Estimates, from a fitted model

For each compound: ML-estimated dielectric constant; ML-estimated fundamental band gap [eV]; ML-estimated bulk modulus K [GPa]
HoFe₂O₅: 19.7 1.54 158
ZnPdPt₂O₆: 12.4 1.60 206
Ba0.76Sr0.24MnO3: 32.3 2.24 112
PbSn₀.₄₂Ti₀.₅₈O₃: 736 3.31 104
Zn₃CuO₄ (P6₃mc, hexagonal): 8.9 2.58 131
Nd6Dy4Cu6O21: 21.2 1.56 135
Ba₂SmTaS₆: 40.0 1.59 68
TbTiTa₀.₈Nb₀.₂O₆: 29.8 3.49 156
CaTa₂Bi₁.₉₉Nb₀.₀₁O₉: 68 4.07 88
Sr(HO)₂: 8.1 6.17 31.8
LiCo₀.₆Cr₁.₄O₄: 13.3 1.12 122
In₀.₃Ga₀.₇F₃: 6.3 7.44 26.4
O0.4Li0.6: 9.1 5.18 78
NaBiTi₂S₆: 42.9 1.06 39.6
BaCr2SrCO10: 8.7 2.57 55
RbSb₃: 15.8 0.74 14.0